Learned estimates of DFT results for materials that may not exist (not calculations)

Calculations on tetragonal AgInSe<sub>2</sub>(101)/cubic spinel ZnAl<sub>2</sub>S<sub>4</sub>(110), lattice match 2 with ML-r2SCAN+rVV10 with HSE06 band edges yield a valence band lineup (AgInSe<sub>2</sub> measured from ZnAl<sub>2</sub>S<sub>4</sub>) of 1.40 eV.